Crystal; Space group; Case; Theory; Remark; Result
VPd3 contact on GaSb(001); -; -; ML-r²SCAN with HSE06 band edges; this method failed a lab check; φ_Bn 0.44 eV
Na2SeS3; P2_1/c, No. 14; sodium vacancy hopping, ion charge: 1, path: the easiest; ML-HSE06 on a learned potential's paths; -; activation energy for migration 0.46 eV
YPd3 contact on Si(001); -; -; ML-DFT (r2SCAN); -; interfacial energy γ -0.04 J m⁻²
1L-phosphorene on a Re(0001) electrode; -; -; ML-r²SCAN+rVV10 with HSE06 band edges; this method failed a lab check; φ_Bn 0.54 eV